Estimated by a model fitted to DFT

Crystal & Functional & Remark & Work of interfacial separation [J/m²] \\
\hline
hexagonal Co (0001) on NdMg$_2$ (110) & ML-r²SCAN+rVV10 & - & 3 \\
SrPd$_2$ (111) on FeP$_2$ (010) & ML-r²SCAN+rVV10 & this method failed a lab check: work of separation & 2.4 \\